Surrogate-model predictions

Formula	Theory	Remark	Result
iron (110) deposited on vanadium nitride (001)	surrogate r2SCAN+rVV10	this method has passed no lab check, and failed one on pairs that react	reversible work per unit area to separate the interface into two free surfaces 3.2 J m-2
fcc actinium (100)/hexagonal hafnium (0001) interface	surrogate r2SCAN+rVV10	-	work per unit area to separate the interface into two free surfaces 2.3 J m-2